These calculated values have been blurred a little, so none is exact

monoclinic HfO2 [P21/c], La on Hf's site next to a vacancy of O by approximate HSE06 hybrid DFT => charge-state transition level (+1/0) referenced to the VBM 3.69 eV
wurtzite GaN, boron dopant on a gallium site next to a lithium dopant on a gallium site (B_Ga–Li_Ga) by approximate HSE06 hybrid DFT (remark: the host may rearrange around B_Ga–Li_Ga(+1)) => charge-state transition level (+1/0) referenced to the VBM -0.04 eV
4H-SiC [P6_3mc], native carbon interstitial next to a native carbon interstitial (C_i–C_i) by approximate HSE06 hybrid DFT => charge-state transition level (+1/0) referenced to the VBM 0.11 eV
Si2N2O [Cmc2_1], carbon dopant on a nitrogen site (C_N) by approximate HSE06 hybrid DFT => charge-state transition level (+1/0) referenced to the VBM 0.05 eV
beta-Ga2O3 [C2/m], Ca on Ga's site next to a vacancy of Ga by approximate HSE06 hybrid DFT (remark: Ca_Ga–v_Ga(+3) can rearrange into a lower defect; the host may rearrange around Ca_Ga–v_Ga(+3); Ca_Ga–v_Ga can rearrange into a lower defect; v_Ga(+2) can rearrange into a lower defect; the host may rearrange around v_Ga(+2); v_Ga can rearrange into a lower defect) => binding energy for Fermi level at the host's own trapped hole's level (> 0 is attractive) 1.6 eV
α-quartz SiO2, zirconium dopant on a silicon site next to a native oxygen interstitial (Zr_Si–O_i) by approximate HSE06 hybrid DFT => binding energy for (Zr_Si–O_i)′′ formed from Zr_Si× + O_i′′ (> 0 is attractive) 1.5 eV
ordered Hf0.5Zr0.5O2 [Pc], tantalum dopant on a hafnium site next to a hafnium vacancy (Ta_Hf–V_Hf), ordered alloy by approximate HSE06 hybrid DFT (remark: the host may rearrange around Ta_Hf–v_Hf(+1); the host may rearrange around Ta_Hf–v_Hf(0)) => charge-state transition level (+1/0) referenced to the VBM 1.8 eV
A-type La2O3, zirconium dopant on a lanthanum site next to a native oxygen interstitial (Zr_La–O_i) by approximate HSE06 hybrid DFT => binding energy for (Zr_La–O_i)•• formed from Zr_La• + O_i• (> 0 is attractive) 0.42 eV